Surrogate-model predictions

θ-Al2O3, As interstitial in the 0 charge state; surrogate r2SCAN; long-range migration barrier 0.21 eV
zinc-blende ZnS, F_S with a neighbouring V_S, q = +3; surrogate r2SCAN; kinetic barrier to long-range diffusion 1.6 eV
SiO2, As_O + V_O complex with charge +1, α-quartz; ML-predicted r2SCAN; migration barrier 3.93 eV
Sc2O3, Sn interstitial in charge state +2, bixbyite; ML-HSE06; hopping barrier for long-range diffusion 1.68 eV
BN, I_N-V_N pair, q = +3, zinc-blende; surrogate r2SCAN; energy barrier for diffusion (excluding formation) 7.41 eV
LaAlO3, mobile interstitial Hf, q = +2, rhombohedral; ML-predicted HSE06; energy barrier for diffusion (excluding formation) 1.8 eV
Ge, +1 state of P_Ge with a neighbouring V_Ge, diamond-cubic; estimated HSE06; energy barrier for diffusion (excluding formation) 1.47 eV
Ta [Im-3m], F atom at an interstitial site, bcc; ML-predicted r2SCAN; long-range migration barrier 0.74 eV
anatase TiO2, +2 state of Si on interstitial sites; ML-predicted r2SCAN; migration energy 1.33 eV
GaSb [F-43m], fluorine migration by the interstitial mechanism, zinc-blende, charge +1; ML-estimated HSE06; kinetic barrier to long-range diffusion 1.34 eV
AlAs, Pd on interstitial sites, q = 0, zinc-blende; estimated r2SCAN; migration barrier 0.42 eV
YOF, interstitially diffusing Pd with charge 0, rhombohedral; ML-estimated r2SCAN; diffusion barrier 1.2 eV
SiC [F-43m], Au on Si moving with a neighbouring V_Si [+1], 3C; ML-r2SCAN; energy barrier for diffusion (excluding formation) 4.67 eV
hafnon, HfSiO4, interstitially diffusing Cd [+2]; estimated r2SCAN; kinetic barrier to long-range diffusion 0.14 eV
zinc-blende CdTe, Cu_Cd–V_Cd pair in the -2 charge state; ML-r2SCAN; migration barrier 1.21 eV
zinc-blende GaP, Mo(i) in charge state +4; ML-HSE06; energy barrier for diffusion (excluding formation) 2.03 eV